Estimated by a model fitted to DFT

[estimated r2SCAN+rVV10] MAX-phase Ti2GaN(0001) deposited on bcc chromium(100): interface separation energy = 3.62 J m⁻²
[estimated r2SCAN+rVV10] hexagonal tungsten carbide (10-11) deposited on monoclinic Ni3Sn4(100): interface separation energy = 3.55 J m⁻²
[estimated r2SCAN+rVV10] tetragonal titanium aluminide (110) deposited on L12 ScRh3(111): interface separation energy = 4.28 J m⁻²
[estimated r2SCAN+rVV10] bcc niobium(100) deposited on fcc aluminum(100): interface separation energy = 3.62 J m⁻²
[estimated r2SCAN+rVV10] tetragonal AlGaAs2(100) [zincblende (110)] deposited on orthorhombic LiC(101): interface separation energy = 0.68 J m⁻²
[estimated r2SCAN+rVV10] lanthanum(111)/VSi-terminated trivanadium silicide (001) interface (remark: this method has passed no lab check, and failed one on pairs that react): work of interfacial separation per unit area = 3.03 J m⁻²
[estimated r2SCAN+rVV10] P6222 TaGe2(10-10) on Pbam Ca2SnO4(101) (remark: this method failed a lab check: work of separation): interface separation energy = 2.1 J m⁻²
[estimated r2SCAN+rVV10] monoclinic strontium dialuminate (100) deposited on rhombohedral La4Ti3O12(01-12): interface separation energy = 1.51 J m⁻²
[estimated r2SCAN+rVV10] cubic NiMnSb(111) deposited on hexagonal Sc5Si3(0001): interface separation energy = 2.82 J m⁻²
[estimated r2SCAN+rVV10] tetragonal barium titanate (100) deposited on tetragonal lead titanate (100): interface separation energy = 2.58 J m⁻²
[estimated r2SCAN+rVV10] P63/mmc CuScO2(10-10) on Pm-3m CsCl(110): interface separation energy = 0.42 J m⁻²
[estimated r2SCAN+rVV10] tetragonal dizirconium silicide (001) deposited on rock-salt sodium iodide (110) (remark: this method failed a lab check: work of separation): interface separation energy = 0.83 J m⁻²
[estimated r2SCAN+rVV10] rhenium(0001)/barium oxide (001) interface (remark: this method failed a lab check: a work of adhesion's change between two substrates): work of interfacial separation per unit area = 1.18 J m⁻²
[estimated r2SCAN+rVV10] Al3Sc(111) on TaN-ended Ta2N(10−11) (ε-Fe2N structure) (remark: this method has passed no lab check, and failed one on pairs that react): work of interfacial separation per unit area = 2.52 J m⁻²
[estimated r2SCAN+rVV10] monoclinic Hf2Te(001) deposited on B2 ErMg(100): interface separation energy = 1.77 J m⁻²
[estimated r2SCAN+rVV10] tetragonal KInTe2(100) deposited on cubic copper(I) iodide (111)A: interface separation energy = 0.36 J m⁻²
[estimated r2SCAN+rVV10] fcc platinum(100) deposited on cubic lanthanum dihydride (111): interface separation energy = 4.07 J m⁻²
[estimated r2SCAN+rVV10] rock-salt erbium arsenide (100) deposited on orthorhombic Sr2SnS4(010) (remark: this method failed a lab check: work of separation): interface separation energy = 0.62 J m⁻²
[estimated r2SCAN+rVV10] tetragonal pentamolybdenum trisilicide (110) deposited on tetragonal titanium diantimonide (110): interface separation energy = 2.59 J m⁻²
[estimated r2SCAN+rVV10] η′-Cu6Sn5(001) deposited on silicon carbide (110) (F-43m) (remark: this method failed a lab check: work of separation): interface separation energy = 2.14 J m⁻²
[estimated r2SCAN+rVV10] trigonal titanium diselenide (0001) deposited on rhombohedral Bi4Se3(0001): interface separation energy = 0.38 J m⁻²
[estimated r2SCAN+rVV10] P4/mmm NbRu(101) on I4/mmm MoSi2(110): interface separation energy = 4.57 J m⁻²
[estimated r2SCAN+rVV10] Im-3m V(100) on P6/mmm YCu5(10-10): interface separation energy = 3.27 J m⁻²
[estimated r2SCAN+rVV10] cubic zirconium carbide (100) deposited on β-KBiS2(11-20) (remark: this method failed a lab check: work of separation): interface separation energy = 0.65 J m⁻²
[estimated r2SCAN+rVV10] tetragonal AlInAs2(100) [zincblende (110)] deposited on tetragonal barium titanate (210): interface separation energy = 0.93 J m⁻²
[estimated r2SCAN+rVV10] cubic barium stannate (100) deposited on orthorhombic strontium zirconate (101): interface separation energy = 3.11 J m⁻²
[estimated r2SCAN+rVV10] silver(111)/potassium magnesium fluoride (110) interface (remark: this method failed a lab check: a work of adhesion's change between two substrates): work of interfacial separation per unit area = 0.42 J m⁻²
[estimated r2SCAN+rVV10] monoclinic Ir4Si5(001) deposited on cubic YMg(110): interface separation energy = 3.02 J m⁻²
[estimated r2SCAN+rVV10] cubic TmMg(110) deposited on fcc palladium(110): interface separation energy = 4.65 J m⁻²
[estimated r2SCAN+rVV10] orthorhombic trinickel boride (011) deposited on hcp erbium(0001): interface separation energy = 4.3 J m⁻²
[estimated r2SCAN+rVV10] La(001) on HfSi(111) (FeB structure) (remark: this method has passed no lab check, and failed one on pairs that react): work of interfacial separation per unit area = 2.35 J m⁻²
[estimated r2SCAN+rVV10] orthorhombic indium oxyfluoride (011) deposited on trigonal bismuth phosphate (10-10): interface separation energy = 1.1 J m⁻²